Estimates, from a fitted model

For each compound: ML-estimated average volume per atom [Å³]; ML-estimated coefficient of thermal conductivity [W/(m K)]; ML-estimated bulk modulus [GPa]
hexagonal B2Os3Tm (P6/mmm) 13.20 12 275
F11I14N4Se4Tl 27.9 0.63 11.9
KLaO7Ta2 14.63 1.9 88
F12Hf2Sn 13.39 2.3 55
hexagonal Ir7N15Pb3 (P63/mcm) 12.39 16 176
Ag3CuO2 15.92 2.3 80
DyHfHg2Mn 21.1 10 90
cubic BPd3Ti (Pm-3m) 13.01 16 185
NP3Rb3S9V 25.5 0.9 18.8
Gd5Mo2O12 13.54 2.2 139
C2PtY 13.65 14 170
F4NaV 12.74 2.9 52
orthorhombic H4C2BiSO (P212121) 13.11 1.4 17.1
ZnZr2 20.3 18 97
Hf0.9Mo1.1P 15.54 12 206
As2SrZn 23.2 1.4 55
Nd2KRuO6 14.20 2.1 106
MnSb2Si2 21.4 5.4 57
C13P2 9.80 90 105
H2I3NiO2Pb2 22.5 0.8 23.5
BaGe6N10Zn2 13.02 6.5 142
Br10Co29Nb3Si4 15.02 4.0 74
La3Rb3Se10Zr2 31.6 0.77 29.7
CaLiO9V3 13.13 2.2 56